Estimates from a network trained on simulations.

- amorphous HfZrO4 on Ge: ML-r2SCAN with hybrid band edges (remark: a learned potential made the glass; this method failed a lab check) electron barrier height 2.37 eV
- Si with an a-Pr0.7B0.3O1.5 overlayer: ML-r2SCAN with hybrid band edges (remark: a learned potential made the glass; this method failed a lab check; 4f levels left out) electron barrier height 2.14 eV
- 1L MoTe2 with an a-Ta0.6Zr0.4O2.3 overlayer: ML-r2SCAN with hybrid band edges (remark: a learned potential made the glass; this method failed a lab check) electron barrier height 0.74 eV
- 1L MoS2 with an a-Hf0.7Ta0.3O2.15 overlayer: ML-r2SCAN with hybrid band edges (remark: a learned potential made the glass; this method failed a lab check) electron barrier height 1.83 eV
- GaN with an a-N2O5 overlayer: ML-r2SCAN with hybrid band edges (remark: a learned potential made the glass; this method failed a lab check) electron barrier height 2.66 eV
- 1L WS2 with an a-In0.9Sc0.1O2.06N0.23 overlayer: ML-r2SCAN with hybrid band edges (remark: a learned potential made the glass; this method failed a lab check) electron barrier height -0.92 eV
- InAs with an a-Ge0.6Sc0.4O1.8 overlayer: ML-r2SCAN with hybrid band edges (remark: a learned potential made the glass; this method failed a lab check) electron barrier height 2.67 eV
- GaSb with an a-Zr0.9Si0.1O1.22N0.52 overlayer: ML-r2SCAN with hybrid band edges (remark: a learned potential made the glass; this method failed a lab check) electron barrier height 1.30 eV
- SiGe with an a-Ta0.9Be0.1O2.01N0.22 overlayer: ML-r2SCAN with hybrid band edges (remark: a learned potential made the glass; this method failed a lab check) electron barrier height 0.83 eV
- GaN with an a-Hf2Ba2O7 overlayer: ML-r2SCAN with hybrid band edges (remark: a learned potential made the glass; this method failed a lab check) electron barrier height 1.87 eV
- 4H-SiC with an a-Al0.6La0.4O1.5 overlayer: ML-r2SCAN with hybrid band edges (remark: a learned potential made the glass; this method failed a lab check) electron barrier height 0.92 eV
- Ge with an a-Ta0.8Tm0.2O2.3 overlayer: ML-r2SCAN with hybrid band edges (remark: a learned potential made the glass; this method failed a lab check; 4f levels left out) electron barrier height 1.86 eV